Rough figures, taken from calculations and perturbed at random.

This section concerns cubic InSb(111)A with a hexagonal PrBr3(10-10) overlayer (remark: 4f levels left out), whose conduction band offset (PrBr3 relative to InSb) in approximate r2SCAN+rVV10 with HSE06 band edges is about 1.4 eV.
Using approximate hybrid DFT (HSE06), we find that the trap level E_t − E_v (0/−1) for Mg on Si's site next to S on O's site in alpha-quartz SiO2 (P3221) is about 3.72 eV.
Within the approximate r2SCAN+rVV10 with HSE06 band edges approximation, the Schottky barrier height for electrons for the orthorhombic Nb2B3(010)/tetragonal MgF2(110) interface (remark: this method failed a lab check: a barrier's change between two metals on one substrate) takes the value about 2.49 eV.
What does approximate hybrid DFT (HSE06) give for the trap level E_t − E_v (0/−1) of the Li_Al-Sc_Al associate in wurtzite aluminum nitride? 1.06 eV.
For a system consisting of the AlAsP (P fraction 0.0625)/InAlP (In fraction 0.4375) interface (substrate: AlAs0.9375P0.0625(001)), the approximate HSE06+SOC valence band offset (AlAs0.9375P0.0625 relative to In0.4375Al0.5625P) is about 0.12 eV.
Approximate hybrid DFT (HSE06) puts the binding energy E_b for neutral pair from neutral constituents (> 0 is attractive) for the S_As-Te_As associate in CuAu-I ordered In0.5Ga0.5As (ordered mixed crystal) at 0.22 eV.
The table lists the approximate dielectric-dependent hybrid+SOC conduction band offset (LaGa0.5In0.5O3 relative to SrZrO3) for the SrZrO3/LaGa0.5In0.5O3 interface (substrate: LaGa0.5In0.5O3(001)) (remark: this method failed a lab check: barrier for electrons) as about 0.00 eV.
Estimated binding energy E_b for neutral pair from neutral constituents (> 0 is attractive) for a vacancy of Zn next to a vacancy of Zn in ZnTe (F-43m) (remark: the host may rearrange around v_Zn–v_Zn(0); v_Zn–v_Zn can rearrange into a lower defect) (approximate hybrid DFT (HSE06)): about 2.0 eV.
Approximate hybrid DFT (HSE06) binding energy E_b for neutral pair from neutral constituents (> 0 is attractive) for the C_O-La_Zr associate in monoclinic zirconia (#14): about 2.74 eV.
Approximate hybrid DFT (HSE06) predicts the trap level E_t − E_v (+4/+2) for the La_Hf-N_O associate in ordered Hf0.5Zr0.5O2 (#7, ordered mixed crystal) (remark: La_Hf–N_O(+4) has rearranged away from the named sites; La_Hf–N_O(+4) may not be converged) to be about 1.42 eV.
For the dopant energy at the interface relative to that in bulk Si0.5Ge0.5 for Al incorporated on Ge or Si sites at the boundary between the Si0.5Ge0.5 layer and the underlying Si(001) (areal density 1.69 × 10¹⁴ cm⁻²) (remark: the alloy is an ordered stand-in), the approximate hybrid DFT (HSE06) value is 0.02 eV.
With the approximate DFT (r2SCAN) functional, the GB segregation free energy for Ba in Cu at 650 K works out to -2.47 eV.
[approximate r2SCAN+rVV10 with HSE06 band edges] The conduction band offset (Gd3Ga5O12 relative to AgAlSe2) for tetragonal AgAlSe2(101) with a cubic Gd3Ga5O12(110) overlayer (remark: 4f levels left out) is 0.69 eV.
What does approximate DFT (r2SCAN) give for the metastable trap level E_t − E_v (+1/0) of the N_O-N_O associate in B4 zinc oxide? about 1.41 eV.
Within approximate hybrid DFT (HSE06), the binding energy E_b for neutral pair from neutral constituents (> 0 is attractive) for the Ge_Si-Te_Si associate in diamond cubic silicon (#227) comes to about -0.08 eV.
The approximate dielectric-dependent hybrid+SOC functional places the valence band offset (LaGaO3 relative to CaTiO3) for the LaGaO3/CaTiO3 interface (substrate: SrTiO3(001)) at about -0.07 eV.
Note that the approximate r2SCAN+rVV10 with HSE06 band edges Schottky barrier height for holes for the tetragonal Pd4Se(100)/tetragonal MgAs4(101) interface (remark: this method failed a lab check: a barrier's change between two metals on one substrate) is about 0.6 eV.
Entry for the Si_Sc-Si_Sc associate in cubic scandium oxide (#206): approximate hybrid DFT (HSE06) metastable trap depth E_c − E_t (−1/−2) = 1.16 eV.
